Rough figures, taken from calculations and perturbed at random.

In this work, the valence-band edge of the first layer above that of the second layer for the interface of β-In0.25Ga1.75O3 with β-AlGaO3, coherently strained to (001)-oriented β-Ga2O3 (remark: this method failed a lab check: barrier for holes) at the approximate dielectric-dependent hybrid with spin–orbit coupling level is about 0.18 eV.
Note that the approximate DFT (r2SCAN) metastable donor level (0/1+) above E_v for the S_O-Ti_Hf complex in baddeleyite-type HfO2 is about 1.30 eV.
The double donor level (1+/2+) above E_v obtained with approximate PBE0 for the C_Si-N_O complex in low quartz (SiO2) (remark: C_Si–N_O(+2) has rearranged away from the named sites; the host may rearrange around C_Si–N_O(+1)) is about 1.2 eV.
Turning to the interface of In0.1875Al0.4375Ga0.375N with GaN, coherently strained to (10−10)-oriented GaN (remark: this method failed a lab check: barrier for holes), the approximate HSE06 with spin–orbit coupling valence-band edge of the first layer above that of the second layer amounts to 0.21 eV.
The hole barrier height obtained with approximate r²SCAN+rVV10 with HSE06 band edges for C2/c Ta6S(100) on Fm-3m HfO2(110) (remark: this method failed a lab check: a barrier's change between two metals on one substrate) is about 5.17 eV.
The approximate r²SCAN+rVV10 with HSE06 band edges functional places the valence-band edge of the bottom layer above that of the top layer for a LaOI/HfS2 van der Waals heterostructure (remark: this method failed a lab check: barrier for holes) at about 0.1 eV.
The impurity segregation energy (interface minus bulk Al0.5Ga0.5As) for interstitial Cu at the Al0.5Ga0.5As/GaAs(001) interface (1.56×10¹⁴ per cm²), according to approximate DFT (r2SCAN), is about 0.0 eV.
Method: approximate hybrid DFT (HSE06); property: pair binding energy (neutral pair from neutral constituents, positive means attraction); structure: the Sn_Ga-Ti_Ga complex in monoclinic Ga2O3; value: about 0.14 eV.
